A neutral sulfur vacancy (V_S) in AsK2S3 in C2/m, #12 (in the sulfur-rich limit) was studied in ML-DFT (r2SCAN), where its E_form equals 0.7 eV.
A neutral O vacancy in MgNi3Ag2B2O8 in I-42m (O-rich) was studied in ML-r2SCAN+rVV10, where its E_form equals 3.8 eV.
A neutral Y vacancy in YRe4Si2 in Cmmm (Y-rich) was studied in ML-DFT (r2SCAN), where its E_form equals 5.0 eV.
A neutral nitrogen vacancy (V_N) in magnesium tantalum nitride (Mg5TaN4) in P2/m, #10 (in the nitrogen-rich limit) was studied in ML-DFT (r2SCAN), where its E_form equals 3.3 eV.
A neutral Si vacancy in Hf4Si5Se in Cmcm (Si-rich) was studied in ML-DFT (r2SCAN), where its E_form equals 1.4 eV.
Within ML-DFT (r2SCAN), a neutral tellurium vacancy (V_Te) in Ca2GeTe4 in I-4, #82 (in the tellurium-rich limit) is found to have an E_form of 1.2 eV.
Within ML-DFT (r2SCAN), a neutral lanthanum vacancy (V_La) in FeLa4Sb2Te10 in Pbcm, #57 (in the lanthanum-rich limit) is found to have an E_form of 4.9 eV.
Within ML-r2SCAN+rVV10, a neutral nitrogen vacancy (V_N) in samarium uranium nitride (Sm3UN4) in P42/nnm, #134 (in the nitrogen-rich limit) is found to have an E_form of 4.1 eV.
Within ML-DFT (r2SCAN), a neutral manganese vacancy (V_Mn) in Mn3P9Si in P63/mmc, #194 (in the manganese-rich limit) is found to have an E_form of 2.6 eV.
Within ML-DFT (r2SCAN), a neutral oxygen vacancy (V_O) in O4SeZr in P21/m, #11 (in the oxygen-rich limit) is found to have an E_form of 2.8 eV.
A neutral K vacancy in K2(NO2)(NO3) in Pmn21 (K-rich) was studied in ML-DFT (r2SCAN), where its E_form equals 4.7 eV.
A neutral selenium vacancy (V_Se) in cesium molybdenum selenide (Cs2MoSe4) in Pnma, #62 (in the selenium-rich limit) was studied in ML-DFT (r2SCAN), where its E_form equals 2.5 eV.
Within ML-DFT (r2SCAN), a neutral oxygen vacancy (V_O) in GaGeOSc4 in Cmcm, #63 (in the oxygen-rich limit) is found to have an E_form of 6.3 eV.
A neutral Al vacancy in Ba3Al3AsSi2O14 in P321 (Al-rich) was studied in ML-DFT (r2SCAN), where its E_form equals 12.7 eV.
A neutral nitrogen vacancy (V_N) in hafnium tantalum nitride (Hf3TaN4) in Pm-3m, #221 (in the nitrogen-rich limit) was studied in ML-DFT (r2SCAN), where its E_form equals 1.8 eV.
Within ML-DFT (r2SCAN), a neutral selenium vacancy (V_Se) in rubidium bismuth selenide (Rb2BiSe) in R-3m, #166 (in the selenium-rich limit) is found to have an E_form of 2.9 eV.